Estimates for ideal, clean interfaces

{"formula": "tetragonal Hf5Te4(110) grown on rhombohedral LaCuO3(10-14)", "xc": "ML-predicted r2SCAN+rVV10", "work of separation [J/m²]": 3.34}
{"formula": "cubic RbF(100) grown on tetragonal LaOF(100)", "xc": "ML-predicted r2SCAN+rVV10", "work of separation [J/m²]": 0.81}
{"formula": "fcc Cu(100) grown on orthorhombic Co2Si(100)", "xc": "ML-predicted r2SCAN+rVV10", "work of separation [J/m²]": 3.78}
{"formula": "MAX-phase Zr2InN(0001) grown on cubic AuZn(100)", "xc": "ML-predicted r2SCAN+rVV10", "work of separation [J/m²]": 3.47}
{"formula": "P42/nmc HfO2(001) on F-43m ZnS(100)", "xc": "ML-predicted r2SCAN+rVV10", "work of separation [J/m²]": 0.41}
{"formula": "cubic YH2(110) grown on hcp Os(10-10)", "xc": "ML-predicted r2SCAN+rVV10", "work of separation [J/m²]": 2.68}
{"formula": "B2 HoRh(111) grown on hexagonal NbAu2(10-10)", "xc": "ML-predicted r2SCAN+rVV10", "work of separation [J/m²]": 4.11}
{"formula": "Fm-3m NbC(100) on Pnnm InS(010)", "xc": "ML-predicted r2SCAN+rVV10", "remark": "this method failed a lab check: work of separation", "work of separation [J/m²]": 1.08}